Surrogate-model predictions

ML-r2SCAN+rVV10 gives a film of cubic Laves phase YRh2(110) on cubic FeCo(110) a work of separation of 3.5 J/m². ML-r2SCAN+rVV10 predicts that Pm-3n Mo3Ge(100) on P63/m Ti3Se4(11-20) has a work of separation of 1.8 J/m². ML-r2SCAN+rVV10 gives Ni(001) on Mo2N(001) (anti-anatase structure) (remark: this method has passed no lab check, and failed one on pairs that react) a work of separation of 4 J/m². ML-r2SCAN+rVV10 gives I4/mcm Zr2Ni(211) on I-4 Zr3Te(110) a work of separation of 3.6 J/m². ML-r2SCAN+rVV10 predicts that a film of tetragonal CuAu(101) on tetragonal Rb2HgO2(001) (remark: this method failed a lab check: work of separation) has a work of separation of 0.4 J/m². ML-r2SCAN+rVV10 predicts that a film of D0a Cu3Al(001) on orthorhombic VB(111) has a work of separation of 3.7 J/m². ML-r2SCAN+rVV10 gives a film of hexagonal V2AlC(0001) on NaCl-type NaI(100) (remark: this method failed a lab check: work of separation) a work of separation of 0.8 J/m². ML-r2SCAN+rVV10 predicts that a film of tetragonal Fe2B(101) on rhombohedral NiBr2(0001) (remark: this method failed a lab check: work of separation) has a work of separation of 0.3 J/m².